# Values estimated by a neural network for possibly hypothetical materials (not first-principles results)

Compound	Theory	Mass per unit volume [g/cc]
amorphous Mg40Si39Ta15Ti6 oxynitride with 34% N	an ML model of a learned potential	3.99
amorphous La40Al36Si24 oxide	an ML model of a learned potential	4.34
glassy Ga–Te–Se (32 at.% Ga, 60 at.% Te and 8 at.% Se)	an ML model of a learned potential	5.15
glassy silicon titanium oxide (Ti/(Si+Ti) = 0.4)	an ML model of a learned potential	2.73
glassy Si–Sb–Te (21 at.% Si, 10 at.% Sb and 69 at.% Te)	an ML model of a learned potential	4.83
glassy SiAlLaOx (Si:Al:La = 74:14:12)	an ML model of a learned potential	2.76
glassy Ge–As–Se (7 at.% Ge, 4 at.% As and 89 at.% Se)	an ML model of a learned potential	4.05
glassy SiAlScOx (Si:Al:Sc = 58:35:7)	an ML model of a learned potential	2.45
glassy Ge–Si–Te (16 at.% Ge, 12 at.% Si and 72 at.% Te)	an ML model of a learned potential	4.95
glassy Ga–Si–Te–S (9 at.% Ga, 2 at.% Si, 67 at.% Te and 22 at.% S)	an ML model of a learned potential	5.04
glassy SiScAlOx (Si:Sc:Al = 55:29:16)	an ML model of a learned potential	2.68
amorphous Mo85La15 oxynitride with 27% N	an ML model of a learned potential	5.12
glassy SiS (atomic ratio Si:S = 25:75)	an ML model of a learned potential	1.79
glassy TiSrSiOx (Ti:Sr:Si = 69:18:13)	an ML model of a learned potential	4.13
glassy La-Si-O-N (cation ratio La:Si = 63:37, N/(N+O) = 0.05)	an ML model of a learned potential	5.15
amorphous Si73Al21Ti6 oxynitride with 14% N	an ML model of a learned potential	2.46
glassy As–S (18 at.% As and 82 at.% S)	an ML model of a learned potential	2.40
glassy Ge–Si–Te (17 at.% Ge, 28 at.% Si and 55 at.% Te)	an ML model of a learned potential	4.43
amorphous Ge34Si14Se52	an ML model of a learned potential	4.12
glassy Ge-Y-O-N (cation ratio Ge:Y = 84:16, N/(N+O) = 0.36)	an ML model of a learned potential	4.23
amorphous Si36La30Al26Ta8 oxide	an ML model of a learned potential	4.30
glassy Si-Al-La-O-N (cation ratio Si:Al:La = 52:42:6, N/(N+O) = 0.4)	an ML model of a learned potential	3.13
glassy Ge–As–Se (11 at.% Ge, 29 at.% As and 60 at.% Se)	an ML model of a learned potential	4.12
glassy As–Sb–Se (55 at.% As, 13 at.% Sb and 32 at.% Se)	an ML model of a learned potential	4.70
glassy LaSiYOx (La:Si:Y = 49:45:6)	an ML model of a learned potential	4.71
amorphous Al46Si40Hf14 oxide	an ML model of a learned potential	3.20
glassy Si-Y-O-N (cation ratio Si:Y = 91:9, N/(N+O) = 0.09)	an ML model of a learned potential	2.53
glassy Ge–As–S (6 at.% Ge, 10 at.% As and 84 at.% S)	an ML model of a learned potential	2.28
glassy Si–Se (22 at.% Si and 78 at.% Se)	an ML model of a learned potential	3.39
glassy SiMgTiOx (Si:Mg:Ti = 63:20:17)	an ML model of a learned potential	2.53
amorphous La59Se41 oxide	an ML model of a learned potential	5.17
glassy Te–S (34 at.% Te and 66 at.% S)	an ML model of a learned potential	3.63